1:2 ordered perovskite Nb₂CaBa₃O₉, (0001) facet, from the bulk band edges by ML-DFT (r2SCAN) => VBM depth below vacuum 3.00 eV
RbCoO2 (R-3m), (10-11) surface, from the bulk band edges by ML-DFT (r2SCAN) => VBM depth below vacuum 2.75 eV
ZnAg₂SiS₄ (Pna2₁, orthorhombic), (100) facet, from the bulk band edges by ML-DFT (r2SCAN) => VBM depth below vacuum 6.18 eV
Ra3Al10SiO20 (P-1), (101) surface, from the bulk band edges by ML-DFT (r2SCAN) => VBM depth below vacuum 6.49 eV